{"compound": "amorphous SiO2 covered by Au3Ca", "method": "ML-DFT-r2SCAN", "remark": "a learned potential made the glass", "unrelaxed work of separation [J/m²]": 1.18}
{"compound": "KC3O5N4H", "space_group": "P-1, No. 2", "system": "diffusion of interstitial C, ion charge: 2, path: the easiest", "method": "ML-r²SCAN on a learned potential's paths", "migration barrier [eV]": 0.71}
{"compound": "IrCuAl2", "space_group": "Fm-3m, No. 225", "method": "ML-DFT-r2SCAN", "plasma frequency [eV]": 6.93}
{"compound": "Fe3S4 (iron(II,III) sulfide)", "space_group": "P-1, No. 2", "system": "(001)-oriented surface", "method": "ML-optB88-vdW", "surface energy [J/m²]": 0.35}
{"compound": "amorphous 73TiO2-27ZrO2 (mol%)", "method": "ML-r²SCAN+rVV10", "remark": "a learned potential made the glass", "formation energy [eV/atom]": -3.41}
{"compound": "KTlSnSe5", "space_group": "I4/mcm, No. 140", "method": "ML-DFT-HSE06", "estimated band gap [eV]": 1.20}
{"compound": "amorphous 71SiO2–29SrO (mol%)", "method": "ML-r²SCAN+rVV10", "remark": "a learned potential made the glass", "Young's modulus [GPa]": 62}
{"compound": "La2AgAlS5", "space_group": "R3c", "system": "at 300 K", "method": "ML-r²SCAN+rVV10", "isotopically pure lattice thermal conductivity [W/(m K)]": 0.86}
{"compound": "La3Cu3Zn", "space_group": "Cmcm, No. 63", "method": "ML-DFT-r2SCAN", "estimated band gap [eV]": 0.00}
{"compound": "Ta2RuPtSn2", "space_group": "I-42d", "system": "O on Sn's site", "method": "ML-r²SCAN with HSE06 band edges", "remark": "further charges may be stable", "transition level above valence band (0/-1) [eV]": 0.68}
{"compound": "Al3GaSb4", "space_group": "P-43m, No. 215", "system": "neutral missing Ga atom (v_Ga), gallium-rich environment", "method": "ML-r²SCAN+rVV10", "formation energy [eV]": 2.82}
{"compound": "Be2AlO2N", "space_group": "R-3", "system": "at 300 K", "method": "ML-DFT-r2SCAN", "isotopically pure lattice thermal conductivity [W/(m K)]": 52}
{"compound": "Sc2Ti3N4", "space_group": "Immm, No. 71", "system": "(010)-oriented surface", "method": "ML-DFT-PBEsol", "work function [eV]": 2.89}
{"compound": "NdPdBi(100) (F-43m)/SrZrN2(10-14) (R-3m)", "method": "ML-r²SCAN+rVV10", "remark": "this method failed a lab check", "work of separation [J/m²]": 1.06}
{"compound": "Er3NiAgS8", "space_group": "P2/c, No. 13", "system": "(011)-oriented surface", "method": "ML-DFT-r2SCAN", "surface energy [J/m²]": 0.52}
{"compound": "UO (uranium monoxide)", "space_group": "R-3m, No. 166", "system": "neutral missing O atom (v_O), oxygen-rich environment", "method": "ML-DFT-r2SCAN", "formation energy [eV]": 6.44}